Machine-learning estimates, not calculations

formula & symmetry & system & theory & remark & result \\
\hline
wurtzite GaN & P63mc & Cu on Ga's site next to interstitial Mn & surrogate HSE06 hybrid DFT & - & pair binding energy (positive if bound) for Cu$_\text{Ga}^{×}$ + Mn$_\text{i}^{••}$ ⇌ (Cu$_\text{Ga}$–Mn$_\text{i}$)$^{••}$ 2.45 eV \\
β-Ga2O3 & C2/m & Si on Ga's site next to interstitial Li & estimated HSE06 hybrid DFT & - & pair binding energy (positive if bound) for n-type limit, E$_{F}$ = E$_{c}$ -0.36 eV \\
rhombohedral LaAlO$_{3}$ & R$\bar{3}$c & Sr–Na defect pair (Sr$_\text{La}$–Na$_\text{La}$) & ML-predicted HSE06 hybrid DFT & - & pair binding energy (positive if bound) for Na$_\text{La}^{•}$ + Sr$_\text{La}^{×}$ ⇌ (Na$_\text{La}$–Sr$_\text{La}$)$^{•}$ 0.59 eV \\
zinc blende GaAs & F$\bar{4}$3m & Ta–P defect pair (Ta$_\text{Ga}$–P$_\text{Ga}$) & ML-estimated HSE06 hybrid DFT & - & pair binding energy (positive if bound) for P$_\text{Ga}^{×}$ + Ta$_\text{Ga}^{•}$ ⇌ (P$_\text{Ga}$–Ta$_\text{Ga}$)$^{•}$ 0.42 eV \\
tetragonal SrTiO3 & I4/mcm & B on Ti's site next to Sc on Ti's site & ML-predicted HSE06 hybrid DFT & shallow levels aren't counted & (−1/0) charge transition level above the VBM 0.67 eV \\
α-Al$_{2}$O$_{3}$ & R$\bar{3}$c & H–Li defect pair (H$_\text{i}$–Li$_\text{Al}$) & surrogate HSE06 hybrid DFT & - & pair binding energy (positive if bound) for Li$_\text{Al}$′′ + H$_\text{i}$′ ⇌ (Li$_\text{Al}$–H$_\text{i}$)′′′ -0.65 eV \\
4H-SiC & - & Cu–Mg defect pair (Cu$_\text{i}$–Mg$_\text{Si}$) & estimated HSE06 hybrid DFT & - & pair binding energy (positive if bound) for neutral pair from neutral constituents 3.35 eV \\
wurtzite AlN & P63mc & Be on Al's site next to C on Al's site & ML-HSE06 hybrid DFT & - & pair binding energy (positive if bound) for E$_{F}$ = E$_{v}$ + E$_{g}$/2 0.83 eV \\
monoclinic indium gallium zinc oxide InGaZnO$_{4}$ & P2/m & Sr–Si defect pair (Sr$_\text{Ga}$–Si$_\text{In}$), ordered alloy structure & ML-estimated HSE06 hybrid DFT & - & pair binding energy (positive if bound) for Si$_\text{In}^{•}$ + Sr$_\text{Ga}^{•}$ ⇌ (Si$_\text{In}$–Sr$_\text{Ga}$)$^{••}$ 0.52 eV \\
rutile SnO2 & P42/mnm & Re on Sn's site next to a vacancy of Sn & surrogate HSE06 hybrid DFT & shallow levels aren't counted & (+1/+2) charge transition level above the VBM 1.1 eV \\
BN & F-43m & F on N's site next to Ga on B's site & ML-estimated HSE06 hybrid DFT & shallow levels aren't counted & (−1/0) charge transition level above the VBM 5.01 eV \\
diamond cubic Si & Fd$\bar{3}$m & Na–Sb defect pair (Na$_\text{i}$–Sb$_\text{Si}$) & ML-HSE06 hybrid DFT & - & pair binding energy (positive if bound) for neutral pair from neutral constituents -0.05 eV \\
CaF2 & Fm-3m & Be on Ca's site next to Na on Ca's site & ML-HSE06 hybrid DFT & - & pair binding energy (positive if bound) for Be$_\text{Ca}$′ + Na$_\text{Ca}$′ ⇌ (Be$_\text{Ca}$–Na$_\text{Ca}$)′′ -0.23 eV \\
monoclinic HfO2 & P21/c & Li on Hf's site next to N on O's site & estimated HSE06 hybrid DFT & shallow levels aren't counted & (+2/+4) charge transition level above the VBM 1.18 eV \\
CuAu-I ordered InGaAs2 & P-4m2 & S on As's site next to Zn on In's site, an ordered alloy & ML-HSE06 hybrid DFT & - & pair binding energy (positive if bound) for neutral pair from neutral constituents 1.02 eV \\
α-quartz SiO$_{2}$ & - & C–Al defect pair (C$_\text{i}$–Al$_\text{Si}$) & ML-estimated HSE06 hybrid DFT & shallow levels aren't counted & (0/+1) charge transition level above the VBM 3.49 eV \\
ZrO2 & P42/nmc & Zn migration by the interstitial mechanism, tetragonal, charge 0 & surrogate HSE06 hybrid DFT & - & migration barrier 0.92 eV \\
beta-Si$_{3}$N$_{4}$ & P6$_{3}$/m & H–Ga defect pair (H$_\text{i}$–Ga$_\text{Si}$) & surrogate HSE06 hybrid DFT & shallow levels aren't counted & (−2/0) charge transition level above the VBM 4.04 eV \\
zinc blende AlAs & F$\bar{4}$3m & Ge–F defect pair (Ge$_\text{Al}$–F$_\text{As}$) & ML-estimated HSE06 hybrid DFT & - & pair binding energy (positive if bound) for n-type limit, E$_{F}$ = E$_{c}$ 1.64 eV \\
romarchite (SnO) & - & Y–Te defect pair (Y$_\text{Sn}$–Te$_\text{O}$) & ML-HSE06 hybrid DFT & - & pair binding energy (positive if bound) for p-type limit, E$_{F}$ = E$_{v}$ 0.13 eV \\
zinc blende SiGe & - & O–B defect pair (O$_\text{Ge}$–B$_\text{Ge}$), ordered alloy structure & ML-estimated HSE06 hybrid DFT & - & pair binding energy (positive if bound) for B$_\text{Ge}$′ + O$_\text{Ge}^{•}$ ⇌ (B$_\text{Ge}$–O$_\text{Ge}$)$^{×}$ 0.36 eV \\
zinc-blende GaP & F-43m & F on P's site next to In on Ga's site & ML-estimated HSE06 hybrid DFT & shallow levels aren't counted & (+1/+2) charge transition level above the VBM 0.82 eV \\
cubic Sc2O3 & Ia-3 & Mo on Sc's site next to interstitial Ni & ML-estimated HSE06 hybrid DFT & shallow levels aren't counted & (+2/+3) charge transition level above the VBM 2.31 eV \\
2H-WS2 & P63/mmc & Li on W's site next to Te on S's site & ML-predicted HSE06 hybrid DFT & - & pair binding energy (positive if bound) for Li$_\text{W}$′′′ + Te$_\text{S}^{×}$ ⇌ (Li$_\text{W}$–Te$_\text{S}$)′′′ 0.3 eV \\
diamond-cubic Ge & Fd$\bar{3}$m & Na–Cl defect pair (Na$_\text{i}$–Cl$_\text{i}$) & estimated HSE06 hybrid DFT & - & pair binding energy (positive if bound) for Cl$_\text{i}^{•}$ + Na$_\text{i}^{•}$ ⇌ (Cl$_\text{i}$–Na$_\text{i}$)$^{••}$ 0.05 eV \\
α-quartz GeO2 & P3121 & Be on Ge's site next to interstitial H & ML-predicted HSE06 hybrid DFT & shallow levels aren't counted & (−1/0) charge transition level below the CBM 3.59 eV \\
monoclinic hafnium zirconium oxide HfZrO$_{4}$ & Pc & Hf–F defect pair (Hf$_\text{O}$–F$_\text{O}$), ordered alloy structure & ML-estimated HSE06 hybrid DFT & - & pair binding energy (positive if bound) for F$_\text{O}^{•}$ + Hf$_\text{O}^{••}$ ⇌ (F$_\text{O}$–Hf$_\text{O}$)$^{•••}$ 0.07 eV \\
wurtzite BeO & P6$_{3}$mc & vacancy–Zr defect pair (Vac$_\text{O}$–Zr$_\text{Be}$) & ML-HSE06 hybrid DFT & - & pair binding energy (positive if bound) for Zr$_\text{Be}$′ + Vac$_\text{O}$′′ ⇌ (Zr$_\text{Be}$–Vac$_\text{O}$)′′′ 5.79 eV \\
zinc blende BAs & - & interstitial Ta diffusion, q=+3 & estimated r2SCAN meta-GGA & - & migration barrier 2.48 eV \\
Cu2O & Pn-3m & Ge on Cu's site next to O on Cu's site & estimated HSE06 hybrid DFT & - & pair binding energy (positive if bound) for E$_{F}$ = E$_{v}$ + E$_{g}$/2 0.95 eV \\